A fitted model's guesses for known or invented materials (not simulated directly).

| Formula | Space group | Method | Predicted band gap E$_{g}$ [eV] |
|---|---|---|---|
| W$_{2}$Mn$_{4}$Zn$_{5}$Al$_{2}$B$_{2}$ | Cmmm | ML-r2SCAN | 0.00 |
| Ag$_{5}$ZnGa | P4/mmm | ML-r2SCAN | 0.00 |
| Ag$_{2}$TlF$_{6}$ | P4$_{2}$/mnm | ML-r2SCAN | 0.00 |
| Al$_{5}$Cu$_{5}$Sn$_{6}$Ge$_{4}$ | Pmma | ML-r2SCAN | 0.00 |
| Ta$_{4}$Ru$_{5}$Zn | P4/mmm | ML-r2SCAN | 0.00 |
| Cd2AsP2S | Cm | ML-r²SCANh | 1.55 |
| CH4EuNaO7P2 | P21/c | ML-r2SCAN | 0.44 |
| NiN2O6 | P-1 | ML-r²SCAN+U | 3.15 |
| CuNOF$_{4}$ | Cc | ML-r²SCAN+U | 2.07 |
| La$_{4}$Al$_{15}$Ga$_{5}$Pt$_{4}$Rh$_{4}$ | Pm | ML-r2SCAN | 0.00 |
| Ca2TlCrO | P4/mmm | ML-r²SCAN+rVV10 | 0.00 |
| Ca$_{3}$IrCo$_{2}$ | P$\bar{3}$m1 | ML-r2SCAN | 0.00 |